Eu3TlO (111) surface in Pm-3m by ML-r²SCAN+rVV10 => surface energy γ 0.96 J/m^2
GeC in P63mc, (10-10) surface, from the bulk band edges by ML-r²SCAN => ionization potential (IP) 5.53 eV